Approximate values from a learned model for possibly hypothetical materials (not calculations):

## Sc6Rh5Mg in Cmmm
ML-r²SCAN results
interband ε2 (0.75 eV): 62

## NbZn20Bi3Rh16 in Pm
ML-r²SCAN results
Young's modulus: 136 GPa